Surrogate-model predictions

{"formula": "Na(100) (Im-3m) grown on TbMg(100) (Pm-3m)", "xc": "ML-predicted r2SCAN+rVV10", "work of separation (WoS) [J/m²]": 0.88}
{"formula": "TbAs(100) (Fm-3m) grown on InGaO3(0001) (P63/mmc)", "xc": "ML-predicted r2SCAN+rVV10", "remark": "this method failed a lab check: work of separation", "work of separation (WoS) [J/m²]": 1.21}
{"formula": "Fm-3m ThN(100) on P6/mmm YCu5(10-10)", "xc": "ML-predicted r2SCAN+rVV10", "work of separation (WoS) [J/m²]": 2.19}
{"formula": "SrO(100) (Fm-3m) grown on P2O5(100) (Pnma)", "xc": "ML-predicted r2SCAN+rVV10", "work of separation (WoS) [J/m²]": 0.35}